cubic Fe(100) grown on HfO2(100) [Pca21], fit 2 | ML-r²SCAN+rVV10 (remark: this method failed a lab check) | work of separation: 1.9 J/m^2
Fm-3m Cu(110) on P-3m1 CaMg2N2(10-11), fit 4 | ML-r²SCAN+rVV10 (remark: this method failed a lab check) | work of separation: 1.5 J/m^2
Pm-3m TmAu(110) on Im-3m Mo(110) | ML-r²SCAN+rVV10 (remark: this method failed a lab check) | work of separation: 3.3 J/m^2
Pm-3m ScPt3(100) on I41/amd HfSiO4(110) | ML-r²SCAN+rVV10 (remark: this method failed a lab check) | work of separation: 1.4 J/m^2